Estimates, from a fitted model

# ML-estimated average volume per atom [Å³]; ML-estimated melting temperature [K]; ML-estimated shear modulus [gigapascals]; ML-estimated characteristic Debye temperature [K]; ML-estimated thermal expansion coefficient α [ppm/°C]
Co₄Li₁₄C₁₆Br₂O₁₃ = 12.74 970 23 410 19
Ca₃Ge₃Ga₂S₁₂ (Ia-3d, no. 230) = 22.2 1200 25 320 12
Bi₂CuCa₂Sr₂ (I4/mmm, no. 139) = 31.9 1300 21 200 19
Cd₄AgAs₃ = 23.1 980 24 200 16
Sr2HCI3N2 (Fd-3m) = 25.6 900 11 160 24
CdZn2P2 = 18.86 1200 31 290 15
Zn₄Ba₂Li₂Si₄O₁₅ = 12.87 1600 38 420 10
B₈H₇IBrOF = 13.46 540 6.0 230 29
BeBI = 18.52 1200 29 310 17
Cd₁.₉₆Zn₀.₀₄Sb (P4/nmm, no. 129) = 26.2 640 12 140 22
CaSiTiCl5 = 24.8 750 14 260 21
Cu₃PrPb₂O₇ = 13.41 1400 48 310 14
YbAl5Co = 16.95 1500 70 460 13
Tm₃NdS₄ = 20.8 2400 49 260 13
ZrCaGe2O7 = 13.15 1800 49 470 3.7
K₃Ge₃As₄H₂O₁₇ = 13.21 1100 34 400 15
CTl₃Cr₂O₈ = 15.98 1200 19 220 17
Sb₂S₂.₁Te₀.₉ = 26.9 820 16 190 16
V₄Be₂Ca₃H₁₀O₂₀ = 10.29 960 30 470 13
V₂TbClO₉ = 14.74 1000 24 340 13
ordered Na₁.₅Rb₀.₅O = 16.52 1100 22 360 28
Na3YbSi2O7 = 12.92 1700 44 480 10
K₂B₂Mo₂O₁₁ = 14.30 980 23 340 20
Cu₃GeO₅ = 11.35 1400 43 400 8
Tb2GeSeO4 = 14.88 1800 53 350 10
K2H4WO6 (Pbca) = 13.46 640 11 250 29
GaSCl3O2 = 23.0 400 6.7 180 24
NaCs2Cl3 = 32.8 820 9 180 43
Co₂PtGe₂ = 13.55 1300 72 330 12
Co₀.₈Fe₀.₂O = 9.86 1800 63 480 12
CrVHoK₂O₈ = 15.80 1200 21 310 16
Pr₅ZnTbO₁₀ = 15.29 2100 56 370 11